Estimated by a model fitted to DFT

Formula & Functional & Remark & Separation work [J/m2] \\
\hline
TmAu(100)/Nb$_{21}$S$_{8}$(100) & ML-estimated r²SCAN+rVV10 & - & 2.91 \\
TiAl(001)/SrHfO$_{3}$(010) & ML-estimated r²SCAN+rVV10 & this method failed a lab check: work of separation & 2.71 \\